Machine-learning estimates, not calculations

At the estimated r²SCAN+rVV10 level, Cs(110) deposited on ZrSi₂(001) shows a work of separation of 0.72 J/m². According to estimated r²SCAN+rVV10, P42/nmc Nb4O5(100) on F-43m AlP(110) (remark: this method failed a lab check: work of separation) has a work of separation of 2.36 J/m².